Machine-learning estimates, not calculations

monoclinic HfO2 in P21/c, Na_Hf–Sr_Hf center
functional: ML-predicted HSE06
remark: shallow levels aren't counted
E(3-/-) - E_VBM: 1.6 eV

SiC in P63mc, Cu migration by the interstitial mechanism, 4H, charge -1
functional: estimated r2SCAN
migration barrier: 1.76 eV